Machine-learning estimates, not calculations

formula; space group; case; theory; result
bixbyite In2O3; Ia-3; Si_In-Ti_In pair; estimated HSE06; binding energy of the pair in charge state +2 -0.03 eV
monoclinic ZrO2; P21/c; Mo at a Zr site next to a Li_i interstitial; ML-HSE06; neutral binding energy 1.02 eV